Wherever a method is named below, the value is a machine-learned estimate of what it would give, not a calculation or measurement. Some random noise has been added.

For an overlayer of Ru(0001) on ZrC(110) (rock salt type) with Zr at a coverage of 0.80 ML at the buried interface (remark: not checked against measurements), estimated r²SCAN gives the impurity-modified work of separation as 4.1 J m-2.
This section concerns the Ir(111)/YF₃(111) (β-YF3 type) boundary decorated with an amount of F equivalent to 1/4 ML (remark: not checked against measurements), whose work of separation in estimated r²SCAN is 0.81 J m-2.
The value we adopt for the estimated r2SCAN+rVV10 relaxed interfacial work of separation of Ta(110) in contact with HfO₂(110) (polar orthorhombic hafnia structure) across an interface containing 4.1e14 atoms/cm² of C (remark: this method failed a lab check: a work of adhesion's change between two substrates) is 1.9 J m-2.
Here the relaxed adhesion energy (work per area to split the interface, minimized over which surface keeps the impurity) for CuPd(110)/Hf-ended SrHfO₃(101) (orthorhombic perovskite type) with F at a dose of 6.0e14 cm^-2 between film and substrate (remark: this method failed a lab check: a work of adhesion's change between two substrates) is given by estimated r2SCAN+rVV10 as 1.6 J m-2.
When an overlayer of La(001) on GaN(112̄0) (wurtzite type) with Al impurities at 2.6e14 cm⁻² at the buried interface (remark: this method failed its lab check) is treated with estimated r2SCAN+rVV10, the film-substrate work of separation (including relaxation, with the impurity remaining on the surface where it is more stable) is 2.80 J m-2.
Here the relaxed work of separation (cost per unit area of detaching the film, with the impurity on the more favourable face) for the W(110)/Pd₂Si(0001) (Fe2P type) interface with O at an areal density of 11.1 nm^-2 (remark: this method has passed no lab check, and failed one on pairs that react) is given by estimated r2SCAN+rVV10 as 1.4 J m-2.
The estimated r²SCAN value of the relaxed work of adhesion for the interface between Pd(001) and PtCoO₂(112̄0) (delafossite type) containing 8.1 atoms/nm² of C (remark: not checked against measurements) is 1.44 J m-2.
Next is the Cu(111)/NiSi(011) (MnP type) interface after the addition of 5.3e14 atoms/cm² of Cl (remark: this method has passed no lab check, and failed one on pairs that react), where estimated r2SCAN+rVV10 puts the relaxed work of adhesion at 0.4 J m-2.
With the estimated r2SCAN+rVV10 functional, the relaxed interfacial work of separation for the RuAl(110)/NbB(111) (CrB type) boundary decorated with S at 11.3 atoms per nm² (remark: this method has passed no lab check, and failed one on pairs that react) works out to about 1.5 J m-2.
At the estimated r2SCAN+rVV10 level, the separation energy per unit area (after relaxation, impurity kept on the side that minimizes the energy) for an overlayer of Os(0001) on GeO₂(110) (rutile structure) with 1.4e14 atoms/cm² of C at the buried interface (remark: this method failed a lab check: a work of adhesion's change between two substrates) is 1.53 J m-2.
This section concerns the Mo(110)/HfO₂(111) (baddeleyite structure) boundary decorated with an amount of S equivalent to 0.57 ML (remark: not checked against measurements), whose relaxed separation work (lower of the values for leaving the impurity on the film or on the substrate) in estimated r²SCAN is 0.3 J m-2.
The predicted work of separation (relaxed, with the impurity staying on whichever surface gives the lower energy) for an interface holding Cl at 9.0 atoms per nm² between Pt(111) and CaF₂(111) (fluorite type) (remark: this method failed a lab check: a work of adhesion's change between two substrates), using estimated r2SCAN+rVV10, is about 0.4 J m-2.
Our estimated r2SCAN+rVV10 estimate of the relaxed separation energy per unit area for Pd(111) deposited over N at 9.5 atoms per nm² on PtCoO₂(112̄0) (delafossite type) (remark: this method has passed no lab check, and failed one on pairs that react) is 1.81 J m-2.
According to estimated r2SCAN+rVV10, the relaxed work of separation (impurity left on the energetically preferred surface) for an interface holding 9.2 atoms of S per square nanometre between TiN(001) and Ta-ended Ta₂AlC(0001) (211 MAX type) (remark: this method has passed no lab check, and failed one on pairs that react) equals 1.41 J m-2.
Note on Os(0001) in contact with Pd₂Si(112̄1) (Fe2P type) across an interface containing 13.2 atoms/nm² of N (remark: not checked against measurements): relaxed separation work (lower of the values for leaving the impurity on the film or on the substrate) with estimated r²SCAN is 2.0 J m-2.
Here the relaxed separation work for Sn(100) deposited over an amount of F equivalent to 0.93 ML on PtSi(111) (MnP type) (remark: this method has passed no lab check, and failed one on pairs that react) is given by estimated r2SCAN+rVV10 as 0.51 J m-2.
In the case of Mo(110)/Ga₂O₃(100) (β-gallia structure) with an amount of N equivalent to 0.90 ML between film and substrate (remark: this method failed a lab check: a work of adhesion's change between two substrates), the work of separation from estimated r2SCAN+rVV10 is about 0.88 J m-2.
